Machine-learning estimates, not calculations

Formula, Space group, System, Functional, Remark, Result
bulk 2H-MoS2, -, substitutional Cl on the S site directly beside the Fe interstitial, surrogate HSE06, shallow levels aren't counted, energy of the +1/0 transition above the valence band top 1.21 eV
wurtzite BeO, -, nearest-neighbor pair of a missing O atom and substitutional Cl on the O sublattice, ML-estimated HSE06, shallow levels aren't counted, -1/-3 charge-state transition energy above the VBM 8.41 eV
alpha-GaN, -, complex of arsenic substituting for nitrogen and an oxygen interstitial, ML-predicted HSE06, shallow levels aren't counted, transition level above valence band (0/-2) 2.55 eV
quartz (SiO2), P3221, complex of the N-on-O substitution and Ba occupying one Si site at nearest-neighbour separation, ML-estimated HSE06, shallow levels aren't counted, "0/-1 level, VBM-referenced 3.07 eV"
diamond, -, one O atom in an interstitial position as a nearest neighbour of Au substituting for C, ML-HSE06, shallow levels aren't counted, transition level above valence band (-2/-3) 5 eV
MgO, Fm-3m, extra Mn atom between lattice sites immediately neighbouring In substituting for Mg, estimated HSE06, shallow levels aren't counted, 0/-1 level relative to the VBM 6.25 eV
monoclinic ZrO2, -, Se at an O site beside Mg replacing a Zr atom, ML-HSE06, shallow levels aren't counted, ε(+2/0) above the valence band maximum 1.69 eV
tetragonal SrTiO3, -, single Fe atom replacing Ti adjacent to N on the O sublattice, surrogate HSE06, shallow levels aren't counted, +8/+7 level relative to the VBM 0.19 eV
beta-Si3N4, -, C on Si's site next to C on Si's site, estimated HSE06, shallow levels aren't counted, ε(-2/-4) − E_V 4.86 eV
monoclinic HfO2, P21/c, rhenium replacing a hafnium atom beside bromine in place of one oxygen atom, surrogate HSE06, shallow levels aren't counted, thermodynamic -2/-3 level above the valence band 5.52 eV
"zircon, ZrSiO4", -, Mn_Si-V_Zr pair, ML-HSE06, shallow levels aren't counted, E(+1/0) − E_VBM 1.21 eV
3C-SiC, -, C occupying one Si site and the Zn_C substitutional defect on neighbouring sites, ML-predicted HSE06, shallow levels aren't counted, E(-1/-2) − E_VBM 2 eV
cubic ZnSe, -, nearest-neighbour pair of one Cr atom in an interstitial position and interstitial F, ML-predicted HSE06, shallow levels aren't counted, transition level above valence band (+1/0) 0.95 eV
HfZrO4, Pc, "Ta_Hf substitutional defect immediately neighbouring Re on the Zr sublattice, an ordered alloy", estimated HSE06, shallow levels aren't counted, +2/+1 thermodynamic level (from VBM) 3.5 eV
2H-WSe2, -, Ga on W's site next to Ga on W's site, surrogate HSE06, shallow levels aren't counted, 0/-1 level relative to the VBM 0.24 eV
rhombohedral LaAlO3, -, Na on La's site next to interstitial Cr, ML-predicted HSE06, shallow levels aren't counted, transition level above valence band (+2/+1) 1.12 eV
anatase TiO2, -, Y-on-Ti substitution and an interstitial Cu atom side by side, estimated HSE06, shallow levels aren't counted, (+1/0) level measured from the valence band maximum 2.16 eV
theta-Al2O3, -, nearest-neighbor pair of a Ni_i interstitial and a Cr interstitial, surrogate HSE06, shallow levels aren't counted, ε(+1/0) above the valence band maximum 4.76 eV
"crystalline InGaZnO4, with Ga and Zn ordered in rows", -, "La substituting for Zn next to an extra, interstitial N atom", ML-estimated HSE06, shallow levels aren't counted, transition level for +3/+2 relative to the VBM 0.42 eV
β-Ga2O3, -, complex of a beryllium atom occupying a gallium site and lutetium in place of one gallium atom, ML-HSE06, shallow levels aren't counted, ε(+1/0) referenced to the valence band edge 0.69 eV
wurtzite ZnO, -, first-neighbour pair formed by the I-on-O substitution and the Zn interstitial, ML-predicted HSE06, shallow levels aren't counted, transition level above valence band (+3/+2) 2.35 eV
wurtzite AlN, -, As_N-Cr_i pair, ML-estimated HSE06, shallow levels aren't counted, thermodynamic charge transition level (0/-1) from the valence band 5.31 eV
bixbyite Y2O3, -, Ti on the Y sublattice next to substitutional P on the O site, ML-estimated HSE06, shallow levels aren't counted, transition level above valence band (+4/+2) 2.18 eV
bulk 2H-WS2, -, complex of tantalum substituting for tungsten and zirconium at a tungsten site, ML-HSE06, shallow levels aren't counted, ε(-2/-3) − E_V 1.09 eV